Please note that all values here are machine-learned estimates of the indicated method's results, not actual calculations or measurements. Some random noise has been added.

The predicted binding energy E$_{b}$ (positive means attraction) for neutral pair from neutral constituents for a La–N defect pair (La$_{\mathrm{Ge}}$–N$_{\mathrm{i}}$) in zincblende SiGe (F-43m, modeled as an ordered alloy), using ML-DFT-HSE06, is 2.80 eV.
ML-DFT-HSE06 | the vacancy-dopant cluster Be2PV in diamond cubic Si (remark: all defects neutral) | overall binding energy | about 4.87 eV
If ML-DFT-HSE06 is used for the (W_Ge–F_Ge) defect complex in zinc-blende Si0.5Ge0.5 (modeled as an ordered alloy), the resulting E_bind for neutral defects (positive = bound) is 1.1 eV.
Turning to Ag on Ge's site next to Ba on Ge's site in zinc-blende SiGe (F-43m, an ordered alloy), the ML-DFT-HSE06 binding energy for neutral pair from neutral constituents (> 0 is attractive) amounts to 0.9 eV.
